# Properties predicted by machine learning for known or invented materials (not first-principles results)

Task: estimate the ML-r²SCAN result for CuBeAlSi$_{2}$S$_{7}$ (space group P3$_{1}$).
Answer: electronic contribution to the dielectric constant from r2SCAN 5.46

Task: estimate the ML-r²SCAN result for RuInSi$_{2}$P$_{5}$ (space group P1).
Answer: ε$_{∞}$ 14.6